# ML estimates for real and hypothetical materials (not first-principles results)

[ML-HSE06] SrAgNiF6 in P21/c: estimated band-gap energy = 2.1 eV
[ML-r2SCAN with HSE06's shift] amorphous P9Se74Te17 (remark: a learned potential made the glass; this method failed a lab check): estimated Tauc gap = 1.1 eV
[ML-r2SCAN] TaNb₃Al₂Sn₃Rh₃ in P4/nmm, #129: estimated band-gap energy = 0.0 eV
[ML-r2SCAN] NaLa2AgO2Se2 in P-4m2: effective mass of a hole (m*h) = 0.9 m_e
[ML-HSE06] Mn₅In₂GaO₁₃ in Cm, #8: ε_inf = 5.0
[ML-r2SCAN] NaMg₂AuCu in I4mm, #107: bulk modulus B = 49 GPa
[ML-r2SCAN+rVV10] Li₃PO₄(010) covered by La(111) (remark: this method failed a lab check): work of separation = 0.7 J m-2
[ML-r2SCAN] TiCr₂ contact on AlGaAs₂(001): interfacial energy σ = 0.5 J m-2